According to ML-HSE06, the point defect Sc_Sn in orthorhombic stannic selenide (SnSe2) (No. 72) (remark: further charges may be stable) has an acceptor level (0/-1) below E_c of 1.38 eV.

At the ML-HSE06 level, the point defect V_Au in monoclinic AlAuS2 (No. 9) (remark: further charges may be stable) shows an acceptor level (0/-1) below E_c of 2.37 eV.

According to ML-HSE06, Sc on Cu's site in ZrScCu3Te4S2 (P21) (remark: further charges may be stable) has an acceptor level (0/-1) below E_c of 0.04 eV.

At the ML-HSE06 level, N on O's site in SrMgO2 (Pnma) (remark: further charges may be stable) shows an acceptor level (0/-1) below E_c of 2.59 eV.

According to ML-r2SCAN with HSE06 band edges, the point defect Ca_In in trigonal GaInCaF6 (No. 156) (remark: further charges may be stable) has an acceptor level (0/-1) below E_c of 1.48 eV.

According to ML-r2SCAN with HSE06 band edges, the point defect B_Sn in orthorhombic SnAg2GeS4 (No. 31) (remark: further charges may be stable) has an acceptor level (0/-1) below E_c of 1.26 eV.

According to ML-DD-RSH-CAM, Li on Cd's site in Cu2CdSiS4 (Pmn21) (remark: further charges may be stable) has an acceptor level (0/-1) below E_c of 2.35 eV.

According to ML-HSE06, the point defect S_F in orthorhombic (pentafluorophenyl)silver(I) (AgC6F5) (No. 63) (remark: further charges may be stable) has an acceptor level (0/-1) below E_c of 2.19 eV.